Surrogate-model predictions

| formula | symmetry | case | method | remark | result |
|---|---|---|---|---|---|
| rutile germanium(IV) oxide | No. 136 | magnesium–tantalum defect pair (MgGe–TaGe) | surrogate HSE06 hybrid DFT | - | complex binding energy ((Mg(Ge)-Ta(Ge))′ from Mg(Ge)′′ + Ta(Ge)•, energy released on pairing) 1.15 eV |
| h-boron nitride | No. 194 | lutetium–iron defect pair (Lu(B)–Fe(i)) | ML-estimated HSE06 hybrid DFT | - | complex binding energy ((Lu(B)-Fe(i))• from Lu(B)× + Fe(i)•, energy released on pairing) 0.98 eV |
| tetragonal strontium titanium trioxide | No. 140 | hafnium–sulfur defect pair (HfSr–SO) | ML-predicted HSE06 hybrid DFT | shallow levels aren't counted | charge-state transition level (8+/6+) referenced to the VBM 0.98 eV |
| baddeleyite-type hafnium(IV) oxide | - | hafnium–yttrium defect pair (HfO–YHf) | ML-predicted HSE06 hybrid DFT | shallow levels aren't counted | charge-state transition level (5+/3+) referenced to the VBM 2.44 eV |
| hafnon (hafnium(IV) silicate) | - | magnesium–zinc defect pair (MgSi–ZnHf) | ML-estimated HSE06 hybrid DFT | shallow levels aren't counted | charge-state transition level (-/2-) referenced to the VBM 1.54 eV |
| elemental silicon (Si) | - | aluminum–vacancy defect pair (AlSi–VSi) | ML-estimated HSE06 hybrid DFT | shallow levels aren't counted | charge-state transition level (+/0) referenced to the VBM 0.21 eV |
| cubic boron monoarsenide | - | yttrium–vacancy defect pair (YB–VAs) | estimated HSE06 hybrid DFT | - | complex binding energy ((Y(B)-V(As))′ from Y(B)× + V(As)′, energy released on pairing) 2.26 eV |
| C | Fd-3m | interstitial C next to interstitial Cl | ML-HSE06 hybrid DFT | - | complex binding energy ((C(i)-Cl(i))× from C(i)× + Cl(i)×, energy released on pairing) 4.43 eV |
| sinoite (disilicon dinitride oxide) | - | arsenic–magnesium defect pair (AsO–MgSi) | surrogate HSE06 hybrid DFT | - | complex binding energy (neutral pair from neutral constituents, energy released on pairing) 3.23 eV |
| Si3N4 | P63/m | Fe migration by the interstitial mechanism, β-phase, charge +2 | ML-predicted HSE06 hybrid DFT | - | migration barrier 0.39 eV |
| beta-gallium sesquioxide | - | tungsten–oxygen defect pair (W(Ga)–O(i)) | ML-HSE06 hybrid DFT | shallow levels aren't counted | charge-state transition level (+/0) referenced to the VBM 2.96 eV |
| α-tin(II) oxide | - | iron–oxygen defect pair (Fe(Sn)–O(i)) | ML-estimated HSE06 hybrid DFT | - | complex binding energy ((Fe(Sn)-O(i))′ from Fe(Sn)× + O(i)× + e⁻, energy released on pairing) 0.56 eV |
| indium monophosphide (InP) | - | copper–magnesium defect pair (CuIn–MgIn) | ML-HSE06 hybrid DFT | - | complex binding energy ((Cu(In)-Mg(In))′′ from Cu(In)′ + Mg(In)′, energy released on pairing) -0.16 eV |
| HfZrO4 | Pc | Ag on Zr's site next to interstitial Fe, an ordered alloy | ML-HSE06 hybrid DFT | shallow levels aren't counted | charge-state transition level (+/0) under the CBM 3.95 eV |
| zircon-type ZrSiO4 | - | gallium–vacancy defect pair (GaSi–VZr) | estimated HSE06 hybrid DFT | - | complex binding energy ((Ga(Si)-V(Zr))•• from Ga(Si)• + V(Zr)•, energy released on pairing) 0.95 eV |
| α-Al2O3 | R-3c | Y on Al's site next to interstitial vanadium (V, which isn't a vacancy) | ML-HSE06 hybrid DFT | shallow levels aren't counted | charge-state transition level (0/-) referenced to the VBM 7.14 eV |
| aluminium nitride (AlN) | - | silver–arsenic defect pair (AgAl–AsN) | ML-predicted HSE06 hybrid DFT | - | complex binding energy ((Ag(Al)-As(N))• from Ag(Al)× + As(N)•, energy released on pairing) 2.57 eV |
| bixbyite diindium trioxide | - | vacancy–chlorine defect pair (V(O)–Cl(i)) | surrogate HSE06 hybrid DFT | - | complex binding energy (E_F = E_v + E_g/2, energy released on pairing) -0.42 eV |
| anatase titanium(IV) oxide | No. 141 | sodium–nickel defect pair (Na(Ti)–Ni(i)) | ML-HSE06 hybrid DFT | - | complex binding energy ((Na(Ti)-Ni(i))′′′ from Na(Ti)′′′ + Ni(i)×, energy released on pairing) 0.48 eV |
| zincblende carborundum | - | gallium–vacancy defect pair (GaSi–VC) | surrogate HSE06 hybrid DFT | - | complex binding energy ((Ga(Si)-V(C))× from Ga(Si)′ + V(C)•, energy released on pairing) 1.44 eV |
| Cu2O | Pn-3m | Al migration by the interstitial mechanism, cuprite, charge +3 | ML-estimated HSE06 hybrid DFT | - | migration barrier 0.73 eV |
| A-lanthanum sesquioxide | - | sulfur–chlorine defect pair (S(O)–Cl(i)) | ML-HSE06 hybrid DFT | - | complex binding energy (neutral pair from neutral constituents, energy released on pairing) 0.46 eV |
| wurtzite GaN | P63mc | O on N's site next to interstitial vanadium (V, which isn't a vacancy) | estimated HSE06 hybrid DFT | shallow levels aren't counted | charge-state transition level (2+/+) referenced to the VBM 2.22 eV |
| bixbyite scandium sesquioxide | - | tungsten diffusing interstitially, q=+6 | surrogate HSE06 hybrid DFT | - | migration barrier 2.46 eV |
| monoclinic ZrO2 | P21/c | As on O's site next to interstitial Be | ML-predicted HSE06 hybrid DFT | - | complex binding energy (neutral pair from neutral constituents, energy released on pairing) 2.29 eV |
| alpha-quartz SiO2 | P3221 | Zr on Si's site next to interstitial Be | ML-predicted HSE06 hybrid DFT | - | complex binding energy ((Zr(Si)-Be(i))• from Zr(Si)× + Be(i)•, energy released on pairing) 1.15 eV |
| indium gallium zinc oxide (InGaZnO4) | No. 10 | vacancy–vacancy defect pair (VIn–VIn), modeled as an ordered alloy | estimated HSE06 hybrid DFT | - | complex binding energy ((V(In)-V(In))′′ from V(In)′′ + V(In)×, energy released on pairing) 1.21 eV |
| 2H-tungsten(IV) selenide | - | copper–niobium defect pair (CuW–NbW) | surrogate HSE06 hybrid DFT | - | complex binding energy ((Cu(W)-Nb(W))× from Cu(W)• + Nb(W)′, energy released on pairing) 0.48 eV |
| gallium monoarsenide (GaAs) | - | vacancy-mediated bromine diffusion on the arsenic sublattice, q=+3 | ML-estimated r2SCAN meta-GGA | - | migration barrier 2.45 eV |
| WC-type tantalum(III) nitride | - | vacancy-mediated carbon diffusion on the tantalum sublattice | surrogate r2SCAN meta-GGA | - | migration barrier 3.23 eV |
| fluorite calcium difluoride | - | silicon–hydrogen defect pair (Si(Ca)–H(i)) | ML-HSE06 hybrid DFT | - | complex binding energy ((Si(Ca)-H(i))′ from Si(Ca)× + H(i)′, energy released on pairing) 1.89 eV |
| germanium (Ge) | - | vacancy-mediated cobalt diffusion on the germanium sublattice, q=0 | ML-HSE06 hybrid DFT | - | migration barrier 0.87 eV |